{"formula": "Sr2Pt4InSi", "sg": "P-3m1, #164", "xc": "ML-r2SCAN", "estimated band gap [eV]": 0.0}
{"formula": "CaYFePuO6", "sg": "P2_1, #4", "xc": "ML-r2SCAN", "formation energy [eV/atom]": -3.1}